Compound  Symmetry  Case  Functional  Remark  Result
La$_{0.5}$Y$_{0.5}$Al$_{0.5}$In$_{0.5}$O$_3$/NaSbO$_3$ interface grown on AgNbO$_3$(001)  -  -  an ML model of a dielectric-dependent hybrid with spin–orbit coupling  this method failed a lab check  valence band offset E$_v$(La$_{0.5}$Y$_{0.5}$Al$_{0.5}$In$_{0.5}$O$_3$) − E$_v$(NaSbO$_3$) 0.55 eV
amorphous (Ta$_2$O$_5$)$_{0.63}$(Sc$_2$O$_3$)$_{0.37}$  -  -  ML-DFT (r2SCAN)  a learned potential made the glass  DC dielectric constant 19.4
Ir$_3$Ge(130) surface  Cmcm, orthorhombic  -  ML-DFT (r2SCAN)  -  surface energy σ 1.88 J m⁻²
LiSr$_3$BiSb$_2$Se$_2$  P2/m, monoclinic  neutral V$_\text{Se}$, Se-rich regime  ML-r²SCANh  -  ΔE$_f$ 4.93 eV
Th2MgAs2PI4  P-31m  -  ML-r²SCAN+D4  -  bulk modulus K 19.6 GPa
cubic CsK$_2$Sb(111) surface  -  -  ML-r²SCAN+rVV10  -  ionization potential 1.84 eV
bilayer ThSe3  -  -  ML-r²SCAN+rVV10  this method failed a lab check  separation energy per unit area 0.277 J m⁻²
Ti2FeO6  Pc  Ti and Fe on each other's sites, charge: 0  ML-DFT (r2SCAN)  -  formation energy of a close antisite pair -0.22 eV
Ga$_2$TaO$_3$(011) surface  Pm, monoclinic  -  ML-DFT (r2SCAN)  -  surface energy σ 0.65 J m⁻²
Bi2InS4  Pbam  -  ML-DFT (r2SCAN)  -  plasma frequency ω$_p$ 2.67 eV
ZrAgGa  P$\bar{6}$2m, hexagonal  neutral V$_\text{Ga}$, Ga-rich regime  ML-DFT (r2SCAN)  -  ΔE$_f$ 2.46 eV
amorphous Si$_{0.51}$Ge$_{0.38}$P$_{0.11}$O$_{1.35}$N$_{0.47}$  -  -  ML-r²SCAN with HSE06's shift  a learned potential made the glass; this method failed a lab check  estimated Tauc bandgap E$_g$ 4.52 eV
HfPdSn  F$\bar{4}$3m, cubic  -  ML-r²SCAN+rVV10  -  shear modulus μ 68 GPa
SnTeS  C2/m, monoclinic  -  ML-r²SCAN+rVV10  without LO-TO splitting  top zone-centre optical mode 286 cm⁻¹
Zn (0001)/Zr-ended SrZrO$_3$ (010) interface  -  -  ML-r²SCAN+rVV10 with HSE06 band edges  -  n-type Schottky barrier 1.88 eV
amorphous GeO$_2$–SrO (84 mol% GeO$_2$, 16 mol% SrO)  -  -  ML-DFT (r2SCAN)  a learned potential made the glass  DC dielectric constant 8.1
Mg$_3$In$_2$S$_6$  C2/m, monoclinic  at a temperature of 300 K  ML-DFT (r2SCAN)  -  phonon thermal conductivity of the isotopically pure crystal 2.13 W/mK
Ba$_2$NiGa$_7$  P$\bar{4}$m2, tetragonal  -  ML-DFT (r2SCAN)  -  plasma frequency ω$_p$ 4.08 eV
Rb$_2$AgGdBr$_6$  Fm$\bar{3}$m, cubic  -  ML-r²SCAN+rVV10  -  hole eff. mass 0.88 m0
amorphous Sb26Se53As21  -  -  ML-r²SCAN+rVV10  a learned potential made the glass  formation energy per atom -0.11 eV per atom
Zn$_3$H$_2$I$_4$  Fdd2, orthorhombic  -  ML-hybrid DFT (HSE06)  -  E$_f$ -0.46 eV per atom
SrIn$_2$S$_4$  Fddd, orthorhombic  Li$_\text{Sr}$  ML-r²SCAN+rVV10 with HSE06 band edges  further charges may be stable  (0/1-) charge transition level above the VBM 0.68 eV
Tl$_4$Nb$_3$O$_6$  Cm, monoclinic  -  ML-r²SCAN+rVV10  -  shear modulus μ 33.6 GPa
LiAuGa$_2$(110) surface  Fm$\bar{3}$m, cubic  -  ML-DFT (r2SCAN)  -  E$_{vac}$ − E$_F$ 3.84 eV
MgHgZn$_2$Se$_4$  I$\bar{4}$2m, tetragonal  vanadium on the Zn site  ML-r²SCAN+rVV10 with HSE06 band edges  further charges may be stable  (0/1-) charge transition level above the VBM 2.48 eV
LiLu2Mg2PS4  C2/m  (31-2) surface  ML-DFT (r2SCAN)  -  ionization potential 4.73 eV
tetragonal Sr$_3$SiO$_5$ (110)/orthorhombic Ca$_2$SiO$_4$ (100) heterostructure  -  -  ML-r²SCAN+rVV10 with HSE06 band edges  -  valence band offset E$_v$(Sr$_3$SiO$_5$) − E$_v$(Ca$_2$SiO$_4$) 1.38 eV
In4Ga5Sn2  P2/m  -  ML-DFT (r2SCAN)  -  plasma frequency ω$_p$ 6.54 eV
Lu$_4$Ga$_2$Sn$_3$S$_3$  P4/mmm, tetragonal  -  ML-QSGW  -  estimated VBM–CBM gap 0.09 eV
Mo5Si3 on BeTe(001)  -  -  ML-DFT (r2SCAN)  -  interfacial energy per unit area (γ$_{int}$) 1.84 J m⁻²
Ba$_2$ZnBr$_6$  P2$_1$/c, monoclinic  -  ML-DFT (r2SCAN)  -  hole eff. mass 4.0 m0
PbTiO$_3$/InLuO$_3$ interface grown on SrTiO$_3$(001)  -  -  an ML model of a dielectric-dependent hybrid with spin–orbit coupling  this method failed a lab check  conduction band offset E$_c$(InLuO$_3$) − E$_c$(PbTiO$_3$) 1.41 eV